Output of a DFT surrogate for possibly hypothetical materials (not first-principles results):

Calculations on Ta4Ti9Al11Cr3Mo (No. 10) with ML-PBEsol + spin-orbit coupling yield an electrical resistivity at 300 K of 124 μΩ-cm.
Calculations on NaEu(NH2)3 (No. 15) with ML-r²SCAN yield a formation energy of -0.56 eV per atom.
With ML-r2SCAN+rVV10, we obtain for TlIn2F7 (No. 65) an effective mass of holes of 4.0 m₀.
Calculations on a neutral Au-site vacancy in CrPd14Au (No. 123) (gold-rich environment) with ML-r²SCAN yield a defect formation energy of 1.54 eV.
With ML-r2SCAN+rVV10, we obtain for a-S-In-As (36 at.% In and 14 at.% As, balance S) (remark: a learned potential made the glass) a density of 4.65 g/cm3.
With ML-RPBE, we obtain for a Mg3Pd6Ga2Al(100) slab (No. 72) a RPBE adsorption energy of S of -1.23 eV.
With ML-r²SCAN, we obtain for NaLiCd2O3 (No. 160) an effective mass of holes of 1.94 m₀.
With ML-r2SCAN+rVV10 with HSE06 band edges, we obtain for SiO2 (100) [P41212]/AlGaAs2 (001) [P-4m2] [zincblende (100)] a ΔE_v (SiO2 relative to AlGaAs2) of -3.36 eV.
With an ML model of the study of adsorption in HSE06+D4 (starting from r2SCAN's structures), we obtain for a WNiP2(10-10) slab (No. 194) a H adsorption energy (HSE06+D4) of -0.92 eV.
With ML-r2SCAN+rVV10, we obtain for a film of SrGd2O4 (001) [Pnma] on Rh2S3 (001) [Pbcn] (remark: this method failed a lab check) an ideal work of separation of 1.19 J m-2.
With ML-r²SCAN, we obtain for Sr2Sn3O8 (No. 6) a shear modulus μ of 48.6 GPa.
Calculations on a TiPd3(10-10) slab (No. 194) with ML-r²SCAN yield an E_surf of 1.88 J m-2.